| compound | symmetry | system | functional | remark | result |
|---|---|---|---|---|---|
| GdScO$_{3}$ | P6$_{3}$cm, No. 185 | scandium–gadolinium anti-site defect pair, charge: 0 | ML-DFT-r2SCAN | - | site-exchange energy for two neighboring atoms 1.1 eV |
| Zn$_{4}$CaOSe$_{4}$ | Cm, No. 8 | - | ML-DFT-r2SCAN | - | average electron effective mass 0.18 m0 |
| In$_{0.125}$Ga$_{0.875}$As$_{0.25}$Sb$_{0.75}$–AlGaSb (68.75% Al) heterointerface on GaSb(001) | - | - | ML-HSE06 + spin-orbit coupling | this method failed a lab check | hole barrier from In$_{0.125}$Ga$_{0.875}$As$_{0.25}$Sb$_{0.75}$ into Al$_{0.6875}$Ga$_{0.3125}$Sb 0.2 eV |
| CrB-type NiB (010)/orthorhombic perovskite BaTiO$_{3}$ (100) Schottky contact, lattice match 2 | - | - | ML-r2SCAN+rVV10 with HSE06 band edges | this method failed a lab check | n-type Schottky barrier height 0.5 eV |
| In | C2/m, No. 12 | Co in dilute solid solution | ML-r2SCAN+rVV10 | - | enthalpy of solution from the pure element 1.5 eV |
| LaY$_{2}$MgAlSe$_{7}$ | R-3m, No. 166 | - | ML-DFT-r2SCAN | - | heat of formation -1.8 eV per atom |
| Ra$_{2}$CaO$_{3}$ | P-3m1, No. 164 | - | ML-DFT-r2SCAN | without LO-TO splitting | maximum zone-center phonon frequency (no LO-TO splitting) 418 cm^-1 |
| crystalline Sc$_{3}$V electrode on HfO$_{2}$, with 2 O/nm² at the interface | - | - | ML-DFT-r2SCAN | a learned potential made the glass; this method failed a lab check | effective work function 3.4 eV |
| Mn2Pd6Cu | P42/mnm | - | ML-r2SCAN+rVV10 | - | Drude plasma energy ħΩ_p 4.2 eV |
| In(101) on Si3N4(0001) (β-silicon nitride structure) | - | - | ML-r2SCAN+rVV10 with HSE06 band edges | - | n-type Schottky barrier height 3.7 eV |
| GaS | P6$_{3}$/mmc, No. 194 | nitrogen incorporated on the sulfur sublattice (N$_{S}$) | ML-DD-RSH-CAM | further charges may be stable | acceptor ionization energy (0/-1) 1.0 eV |
| Au | Fm-3m | dilute Rh solute | ML-DFT-r2SCAN | - | enthalpy of solution from the pure element 0.5 eV |
| amorphous Ni80Zr20 oxide | - | - | ML-r2SCAN+rVV10 | a learned potential made the glass | mass per unit volume 5.7 g cm⁻³ |
| Er2Ti2S7 | P21 | (010) surface, from the bulk band edges | ML-DFT-r2SCAN | 4f levels left out | ionization potential (IP) 6.3 eV |
| PtSnO4 | P-421m | (201) surface | ML-DFT-r2SCAN | - | γ$_{surf}$ 1.8 J m-2 |
| BiTbSe$_{3}$ | P2$_{1}$/m, No. 11 | (10-2) face, from the bulk band edges | ML-DFT-HSE06 | 4f levels left out | ionization potential (IP) 5.9 eV |
| CoTi$_{2}$O$_{5}$ | C2/c, No. 15 | - | ML-HSE06, on the structure from r2SCAN | - | electronic contribution to the dielectric constant 5.5 |
| a-Ge$_{21}$Si$_{35}$Te$_{26}$Se$_{18}$ | - | - | ML-DFT-r2SCAN | a learned potential made the glass | zero-frequency dielectric constant 14 |
| BaNi$_{3}$Si$_{2}$ | P6$_{3}$/mmc, No. 194 | - | ML-DFT-r2SCAN | - | Drude plasma energy ħΩ_p 4.8 eV |
| Ca$_{2}$Bi | I4/mmm, No. 139 | - | ML-DFT-r2SCAN | - | bulk modulus K 34 GPa |
| largely disordered Mn on amorphous Al2O3 | - | - | ML-DFT-r2SCAN | a learned potential made the glass | ideal work of separation with unrelaxed surfaces 2.6 J m-2 |
| a-(SiO$_{2}$)$_{0.73}$(GeO$_{2}$)$_{0.18}$(WO$_{3}$)$_{0.09}$ | - | - | ML-r2SCAN+rVV10 | a learned potential made the glass | modulus of elasticity 58 GPa |
| Ru$_{20}$Ga$_{3}$B$_{6}$ | Fm-3m, No. 225 | - | ML-r2SCAN, quasi-harmonic to first order | - | average linear CTE at 300 K (r2SCAN) 8 ppm/°C |
| BaV$_{3}$O$_{8}$ | C2/m, No. 12 | - | ML-r2SCAN+U+rVV10 | - | heat of formation -2.6 eV per atom |